Predictions of a model fitted to DFT for materials that may not exist (not first-principles results):

We ran ML-r²SCAN on a solid solution of chromium in rhodium at a temperature of 700 K and found that its free energy of segregation to grain boundaries is -0.11 eV. We ran ML-r²SCAN+U on the neutral O vacancy (V_O) in TiP2O7 (P21, no. 4) (at the O-rich extreme) and found that its defect formation energy is 4.15 eV. When amorphous Si51Mg23Ti14Al12 oxide is calculated with ML-r²SCAN (remark: a learned potential made the glass), the static dielectric constant is 7.19. When Pb2Ni4O7 (P-1, no. 2) is calculated with ML-r²SCAN, the bulk modulus is 106 GPa. When single-layer SnSe on a Nb2CS2 electrode is calculated with ML-r²SCAN+rVV10, the unrelaxed work of separation is 0.43 J/m². When a film of Y3Co on a-HfSiO4 is calculated with ML-r²SCAN (remark: a learned potential made the glass), the unrelaxed work of separation is 2.94 J/m². When ZnAu2O4 (I41/a, no. 88) is calculated with ML-GW (G₀W₀@r²SCAN), the predicted band gap is 2.76 eV. We ran ML-r²SCAN+rVV10 on Ba2VCuW4Se13 (R-3m) and found that its plasma frequency is 0.88 eV. We ran ML-r²SCAN+rVV10 on Na2CrTi2S6 (C2/m, no. 12) and found that its shear modulus is 31.7 GPa. We ran ML-r²SCAN on Ca3AlPt (P-62m, no. 189) and found that its predicted band gap is 0.00 eV. We ran ML-r²SCAN on BaTaO2N (I4/mcm, no. 140) and found that its mean electron mass is 0.39 m_e. When BeTe(001) with an YPt3 overlayer is calculated with ML-r²SCAN, the interface energy is 0.23 J/m². We ran ML-r²SCAN on the (100) surface of PdSi15B8Ge8 (C2) and found that its surface energy is 1.43 J/m2. When migration of the Ir vacancy in ScIr3 (P63/mmc, no. 194) (path: the easiest) is calculated with ML-r²SCAN on a learned potential's paths, the migration barrier is 2.06 eV. When amorphous Ge54Sb9Se27Te10 is calculated with ML-r²SCAN+rVV10 (remark: a learned potential made the glass), the density is 5.16 g/cm³. We ran ML-r²SCAN on Si2P2H7 (P21/c, no. 14) and found that its electronic permittivity by r2SCAN is 3.16. We ran ML-r²SCAN on the (110) face of LiGe4N4 (I4/m, no. 87) and found that its work function is 3.79 eV. When CsNO2 (R3m, no. 160) is calculated with ML-r²SCAN, the shear modulus is 6.5 GPa. We ran ML-r²SCAN on an isolated Pd solute atom in Zr (P6/mmm, no. 191) and found that its heat of solution from its element is -0.56 eV. When Al migration by the vacancy mechanism in Sr3Al2Si3 (Cm) (path: the easiest) is calculated with ML-r²SCAN on a learned potential's paths, the migration barrier is 1.19 eV. We ran ML-r²SCAN+rVV10 on the (001) face of K2HfO3 (Pnma, no. 62) and found that its ionization energy is 4.37 eV. We ran ML-r²SCAN+rVV10 on a film of tetragonal NbAs(001) on cubic PtAl(110) (remark: this method failed a lab check) and found that its work of separation is 3.97 J/m². We ran ML-HSE06 on an In-on-Zn substitution (In_Zn) in ordered ZnTe0.5S0.5 (Cm, no. 8) (remark: further charges may be stable) and found that its transition level above valence band (+1/0) is 1.97 eV. We ran ML-RPBE on the (20-21) surface of TbInGe3 (P63/mmc) and found that its adsorption energy of NH2 by RPBE is -0.37 eV.